Machine-learning estimates for materials that may not exist (not calculations).

Q: What does ML-DFT-r2SCAN give for BiSc3O6 [P-1, No. 2]?
A: The direction-averaged coefficient of linear thermal expansion (CLTE) at room temperature is 7.1 10⁻⁶/K.

Task: estimate the ML-r²SCAN+rVV10 result for a neutral vacancy on the chromium sublattice in Ba4CrTiS8 [Pmc2_1, No. 26] (Cr-rich conditions).
Answer: ΔEf 4.08 eV

Q: What does ML-DFT-r2SCAN give for the (01-12) surface of CsHgTeO3 [R-3m, No. 166]?
A: The specific surface energy is 0.15 J/m^2.

Q: What does ML-HSE06 with spin–orbit coupling give for an In0.1875Al0.3125Ga0.5As/Ge heterostructure, (001) orientation, at the in-plane lattice constant of GaAs (remark: this method failed a lab check)?
A: The valence band discontinuity ΔEv (positive if higher in the first layer) is -0.68 eV.

Task: estimate the ML-r²SCAN+rVV10 result for amorphous Al49Si36La15 oxynitride with 11% N (remark: a learned potential made the glass).
Answer: Young's modulus 110 GPa

Task: estimate the ML model of a learned potential result for amorphous Ge33Si5Te30Se32.
Answer: specific mass 4.64 g/cm^3

Q: What does ML-r²SCAN+rVV10 give for Fm-3m BaO(100) on C2/m CuAl(10-1), fit 2 (remark: this method failed a lab check)?
A: The separation work is 1.47 J/m^2.

Q: What does ML-DFT-r2SCAN give for the a-SiO2/a-HfO2 interface with Ba–Ge oxide interlayer (cation ratio 75:25) (remark: a learned potential made the glass; this method failed a lab check; the HfO2 is largely crystalline)?
A: The threshold-voltage change (ΔVTH) is -1.127 V.

Task: estimate the ML-r²SCAN with HSE06's shift result for As36Ge25Sb25In14 glass (remark: a learned potential made the glass; this method failed a lab check).
Answer: predicted Tauc-plot optical bandgap 0.29 eV

Q: What does ML-r²SCAN+rVV10 with HSE06 band edges give for Fm-3m TbAs(100) on P42/mnm ZnF2(110) (remark: this method failed a lab check; 4f levels left out)?
A: The Ec − EF at the interface is 0.77 eV.

Task: estimate the ML-r²SCAN+rVV10 result for bilayer TaOsTe4 (remark: this method failed a lab check).
Answer: interfacial work of separation 0.364 J/m^2

Task: estimate the ML-DFT-r2SCAN result for Na2Ti3O7 [P21/m].
Answer: electronic part of the relative permittivity (εel) 4.14

Task: estimate the ML model of the study of adsorption in HSE06 (starting from r²SCAN's structures) result for the (20-1) surface of Li3Ce2PuS6 [C2/m].
Answer: HSE06 ΔE_ads(Cl) -1.11 eV

Q: What does ML-r²SCAN+rVV10 give for Mg2SrAs2 [P-3m1, No. 164] (temperature: 300)?
A: The r2SCAN-BTE orientationally averaged lattice thermal conductivity at room temperature in the isotopically pure limit is 7.7 W/(m K).

Task: estimate the ML-r²SCAN+rVV10 with HSE06 band edges result for the Ir(100)/ML WSSe (Se side down) junction (remark: this method failed a lab check).
Answer: Ec − EF at the interface 1.12 eV

Task: estimate the ML-DFT-HSE06 result for Co(SeO4)(OH) [C2/c, No. 15].
Answer: electronic part of the relative permittivity (εel) 3.75

Task: estimate the ML-r²SCAN+rVV10 result for RuAl(110) on MoB(110) (α-MoB structure) (remark: this method failed a lab check).
Answer: ideal work of separation (W_sep) 4.14 J/m^2

Q: What does ML-DFT-r2SCAN give for the (001) surface of NaAuSn2 [C2/m, No. 12]?
A: The specific surface energy is 0.42 J/m^2.

Q: What does ML-DFT-r2SCAN give for a PdH/InGaP2(001) stack?
A: The interfacial energy σ is -0.12 J/m^2.

Q: What does ML-r²SCAN with HSE06 band edges give for a zirconium-on-potassium antisite defect in KSc3Zr2N6 [P-3m1, No. 164] (at the defect's most favorable μ limit) (remark: further charges may be stable)?
A: The formation energy for EF in the middle of the band gap is 0.26 eV.

Task: estimate the ML-r²SCAN, quasi-harmonic to first order result for RbVN2 [Fd-3m].
Answer: mean linear thermal expansion coefficient at room temperature from r2SCAN 2.8 10⁻⁶/K

Q: What does ML-DFT-r2SCAN give for Ba2AgAl [R3m, No. 160]?
A: The predicted band-gap energy is 0.00 eV.

Q: What does ML-r²SCAN with HSE06 band edges give for a ZrRu2/Si(001) stack, with segregated Y (remark: this method failed a lab check)?
A: The Ec − EF at the interface is 0.34 eV.

Q: What does ML-r²SCAN+rVV10 with HSE06 band edges give for a hydrogen-on-carbon antisite defect in C13H14O5 [P2_1, No. 4] (at the defect's most favorable μ limit) (remark: further charges may be stable)?
A: The formation energy for EF in the middle of the band gap is 1.07 eV.

Q: What does ML-r²SCAN+rVV10 give for SrZr2PdS8 [Pm-3m, No. 221] (remark: without LO-TO splitting)?
A: The maximum zone-center phonon frequency (no LO-TO splitting) is 467 cm⁻¹.

Q: What does ML-r²SCAN, averaged at 300 K, over all directions give for Ga5Ag2Sb3P2O19 [P1, No. 1]?
A: The direction-averaged hole mass is 7.9 m_0.

Q: What does ML-GW (G0W0 from r²SCAN) give for C28H24CoN4O10 [P-1, No. 2]?
A: The predicted band-gap energy is 3.05 eV.

Q: What does ML-DFT-r2SCAN give for Al3P3Se4S8 [R3, No. 146]?
A: The shear modulus G is 12.7 GPa.

Task: estimate the ML-HSE06 with spin–orbit coupling result for an In0.875Al0.125As0.625P0.375/Al0.125In0.875As heterostructure, (001) orientation, at the in-plane lattice constant of InP0.9375Sb0.0625 (remark: this method failed a lab check).
Answer: conduction band discontinuity ΔEc (positive if higher in the second layer) -0.17 eV

Task: estimate the ML-r²SCAN+rVV10 result for Ni43F57 glass (mass density 1.543 g cm⁻³) (remark: a learned potential made the glass).
Answer: Young's modulus 70 GPa

Q: What does ML-DFT-r2SCAN give for CuHgPO4 [C2/m, No. 12]?
A: The electron effective mass m* is 5.7 m_0.

Q: What does ML-DFT-r2SCAN give for a RuB2/β-Ga2O3(-201) stack?
A: The interfacial energy σ is 0.73 J/m^2.